Machine-learning estimates, not calculations

Formula & System & Method & Result \\
\hline
HfO2 & Ru interstitial, q = +3, monoclinic & ML-HSE06 & energy barrier for diffusion (excluding formation) 3.47 eV \\
In0.5Ga0.5As, with In and Ga in alternate (001) planes (the real alloy is mostly random) & nearest-neighbour pair of the Zn_Ga substitutional defect and Si substituting for In & ML-predicted HSE06 & charge-conserving binding energy for Si_In(+1) + Zn_Ga(-1) → Si_In–Zn_Ga(0) 0.32 eV \\